| Crystal | Symmetry | Theory | Remark | Result |
|---|---|---|---|---|
| triclinic MgAg₂Sn₂SbSe₅ | P1, No. 1 | ML-r2SCAN+rVV10 | - | formation energy with spin-orbit coupling -0.44 eV/atom |
| tetragonal Ba₂ZnUO₆ | I4/m, No. 87 | ML-r2SCAN shifted to the HSE06 gap | - | onset of direct absorption at 1 per μm 4.47 eV |
| La3AgGa10 | Pmmm | ML-r2SCAN | - | absorption of a small sphere in water (400 to 700 nm) 12.4 μm²/μm³ |
| orthorhombic La₃YIn₂ | Pmc2₁, No. 26 | ML-r2SCAN | - | states at Fermi level 0.87 per eV per atom |
| triclinic C₁₀H₈CdN₆S₂ | P1, No. 1 | ML-r2SCAN+rVV10 shifted to the HSE06 gap | - | onset of direct absorption at 1 per μm 3.86 eV |
| orthorhombic Mg₅Mn₆Sb | Immm, No. 71 | ML-r2SCAN | - | interband ε2 (1.25 eV) 30.8 |
| trigonal V₉GaSn₂ | P3̄c1, No. 165 | ML-r2SCAN | - | reflectance (633 nm) 55.4 % |
| monoclinic CsAg | C2/m, No. 12 | ML-r2SCAN shifted to the HSE06 gap | - | direct absorption at 589 nm 20.9 per μm |
| triclinic magnesium pyrovanadate (001) on a MoSi2-type OsAl₂(001) substrate | - | ML-r2SCAN+rVV10 | - | interface dipole 0.90 eV |
| amorphous Al34Si34Zr32 oxynitride with 22% N | - | ML-r2SCAN with HSE06's shift | a learned potential made the glass; this method failed a lab check | refractive index at 633 nm 1.931 |
| orthorhombic ZnS₂O₅ | Pbcn, No. 60 | ML-HSE06 | - | predicted band gap with spin-orbit coupling 5.06 eV |
| rhombohedral CaMg₂Au₂In₂ | R3̄m, No. 166 | ML-r2SCAN | - | reflectance (dip in reflectance) 40.5 % |
| tetragonal NbNi₅Hf₂ | I4/mmm, No. 139 | ML-r2SCAN | - | interband ε2 (1.5 eV) 28.1 |
| monoclinic Ti₂₄Ta₂O₅₃ | C2, No. 5 | ML-r2SCAN+U shifted to the HSE06 gap | - | onset of direct absorption at 10 per μm 4.47 eV |
| trigonal TaMn₃BiPS₈ | P3̄m1, No. 164 | ML-r2SCAN | - | density 4.69 g/cm³ |
| monoclinic Zr₅MoC₆ | C2/m, No. 12 | ML-r2SCAN | - | Young's modulus 439 GPa |
| tetragonal Ca₃Rh₂Sb₃ | P4mm, No. 99 | ML-r2SCAN | - | states at Fermi level with spin-orbit coupling 0.493 per eV per atom |
| Eu2La2O5 | P-1 | ML-r2SCAN | - | lead of parallel spins over the best other order -3 meV per magnetic atom |
| MgTiGeO5 | Cc | ML-r2SCAN | - | largest longitudinal d 33.7 pC/N |
| P63/mmc Ti2AlC(0001) on P63/mmc ZrNi3(0001) | - | ML-r2SCAN+rVV10 | - | contact potential 0.02 eV |
| Y3Au4Ge2Si2 | Immm | ML-r2SCAN | - | interband ε2 (3 eV) 17.1 |
| tetragonal YPd₂SnZn | P4/nmm, No. 129 | ML-r2SCAN | - | lowest plasmon 12.4 eV |
| tetragonal La₂MnZn₄As₃ | P4̄m2, No. 115 | ML-r2SCAN | - | reflectance (450 nm) 47.8 % |
| tetragonal Pt₄Cu₂In₂B | I4/mmm, No. 139 | ML-r2SCAN | - | sunlight absorbed by an opaque piece 40.0 % |